Machine-learning estimates, not calculations

According to ML-HSE06, Be on Hf's site next to interstitial Li in monoclinic HfO2 (remark: shallow levels aren't counted) has a transition level above valence band (+1/-1) of 1.14 eV.

At the ML-predicted HSE06 level, Na at a site normally held by Al directly beside W at a site normally held by Al in wurtzite AlN (remark: shallow levels aren't counted) shows a transition level above valence band (0/-1) of 3.42 eV.